formula, symmetry, functional, ε_inf
CdGaON, Pca21, ML-DFT-HSE06, 5.06
MgIn2O4, #14, ML-DFT-r2SCAN, 4.10
FeAs3O9, Cc, ML-r²SCAN+U and HSE06, 3.16
W2TeSe3, P3m1, ML-r²SCAN and r²SCAN+rVV10, 12.7